# Approximate values from a learned model

Formula; Space group; Theory; Predicted band-gap energy [eV]
V9N8; P-31m, No. 162; ML-DFT-r2SCAN; 0.00